formula & space group & functional & remark & result \\
\hline
rhombohedral magnesium sulphide(11-20) surface & No. 160 & ML-r2SCAN+rVV10 & - & ionization potential 6.7 eV \\
MnC10O2N8H8 & P-1 & ML-HSE & - & electronic permittivity 2.9 \\
KTa$_{0.75}$Nb$_{0.25}$O$_{3}$/La$_{0.5}$Y$_{0.5}$ScO$_{3}$ heterojunction grown on Y$_{0.5}$Bi$_{0.5}$Al$_{0.25}$Sc$_{0.75}$O$_{3}$(001) & - & an ML model of a dielectric-dependent hybrid+SOC & this method failed a lab check & electron barrier from the first layer into the second 3.0 eV \\
film of RbCl(110) (Fm-3m) on MgF$_{2}$(110) (P4$_{2}$/mnm) & - & ML-r2SCAN+rVV10 with HSE06 band edges & - & valence offset (film less substrate) 3.0 eV \\
tetragonal Sr$_{2}$InO$_{3}$Br(001) surface & No. 129 & ML-r2SCAN+rVV10 & - & ionization potential 6.7 eV \\
film of Ba$_{4}$Sb$_{2}$O(001) (I4/mmm) on Ag$_{2}$BaS$_{2}$(10-11) (P-3m1) & - & ML-r2SCAN+rVV10 with HSE06 band edges & - & valence offset (film less substrate) 1.4 eV \\
trigonal ZrVBr$_{6}$ & No. 162 & ML-HSE & - & estimated band gap 2.4 eV \\
monoclinic Ag$_{2}$MgSiSe$_{3}$S & No. 7 & ML-r²SCAN & - & electronic permittivity by r2SCAN 5.8 \\